Rough figures, taken from calculations and perturbed at random.

The approximate HSE06 dopant segregation energy (interface minus Ge bulk) for interstitial sodium at the interface of germanium grown on (001)-oriented Si<sub>0.25</sub>Ge<sub>0.75</sub> (1.59×10¹⁴ per cm²) (remark: the alloy is an ordered stand-in) is 0.03 eV.
Note on a vertical MgAl<sub>2</sub>Se<sub>4</sub>/gallium(II) sulfide heterostructure of monolayers: CBO (MgAl<sub>2</sub>Se<sub>4</sub> − GaS) with approximate r²SCAN+rVV10 with HSE06 band edges is about 0.52 eV.
Within the approximate r²SCAN+rVV10 with HSE06 band edges approximation, the CBO (PdSe<sub>2</sub> − ZrS<sub>2</sub>) for a vertical palladium diselenide/zirconium disulfide heterostructure of monolayers takes the value 1.52 eV.
The short answer is that the approximate r2SCAN binding energy E<sub>b</sub> (positive means attraction) for (N<sub>O</sub>–Vac<sub>In</sub>)<sup>••••</sup> from N<sub>O</sub><sup>••••</sup> + Vac<sub>In</sub><sup>×</sup> for a N–vacancy defect pair (N<sub>O</sub>–Vac<sub>In</sub>) in monoclinic InGaZnO<sub>4</sub> (indium gallium zinc oxide) (#10, an ordered alloy) (remark: N_O–v_In(+4) may not be converged; N_O(+4) may not be converged; the host may rearrange around v_In(0)) is about 5.20 eV.
The approximate HSE06 with spin–orbit coupling change in electron barrier height (ΔΦ<sub>B</sub>,n) for Sb for Si in plane 4 (site 2, with 4 Si as neighbours) at a contact of amorphous Pt0.50Si0.50 on Si, sample 1 is -1.15 eV.
With the approximate HSE06 with spin–orbit coupling functional, the segregation energy relative to the bulk for wide sample 3 of an amorphous Ti<sub>0.50</sub>(Si,Ge)0.50 contact to Si<sub>0.5</sub>Ge<sub>0.5</sub> with S inserted in a void within the film (site 1, next to 1 Ti, 3 Ge and 3 Si) works out to about -2.1 eV.
Based on approximate HSE06, the (0/2-) transition level below the conduction band for a N–N defect pair (N<sub>i</sub>–N<sub>i</sub>) in 4H-carborundum is estimated at about 0.2 eV.
What does approximate HSE06 give for the metastable (-/2-) double acceptor level below the conduction band of an As–B defect pair (As<sub>Si</sub>–B<sub>Si</sub>) in α-quartz silicon(IV) oxide (remark: the host may rearrange around As_Si–B_Si(-2))? 2.7 eV.
The approximate HSE06 with spin–orbit coupling prediction for the CBO (GaAs − AlAs<sub>0.6875</sub>P<sub>0.3125</sub>) of AlAs0.6875P0.3125/GaAs on GaAs(001) is 0.15 eV.
The approximate r2SCAN highest transition-state energy among solute hops for Zr migration by the vacancy mechanism in TiO2 (I41/amd, anatase, on Ti's site, paired with a vacancy of Ti, charge -4) (remark: The r2SCAN search in 96 sites also met a path whose top is at only about 2.0 eV) is about 2.48 eV.
Note that the approximate r2SCAN migration energy (E<sub>m</sub>) for three-dimensional transport for interstitial Pd (Pd<sub>i</sub>) diffusion in Si (elemental silicon) (charge state 0) is about 0.09 eV.
The short answer is that the approximate HSE06 band offset shift (In<sub>0.25</sub>Ga<sub>0.75</sub>As − GaAs) for Fe incorporated on Ga or In sites at the In<sub>0.25</sub>Ga<sub>0.75</sub>As/GaAs(001) heterojunction interface (1.56×10¹⁴ per cm²) is about -0.01 eV.
Approximate PBE0 predicts the binding energy E<sub>b</sub> (positive means attraction) for (Mg<sub>Al</sub>–Vac<sub>Al</sub>)′′ from Mg<sub>Al</sub>′ + Vac<sub>Al</sub>′ for a Mg–vacancy defect pair (Mg<sub>Al</sub>–Vac<sub>Al</sub>) in alpha-aluminum(III) oxide (#167) (remark: Mg_Al–v_Al can rearrange into a lower defect; v_Al can rearrange into a lower defect) to be about -0.01 eV.
